Surrogate-model predictions

ML-estimated HSE06 gives the nearest-neighbour pair of one Ni atom in place of a host B atom and F on the N sublattice in hexagonal BN a binding energy of the 0 complex of 3.96 eV.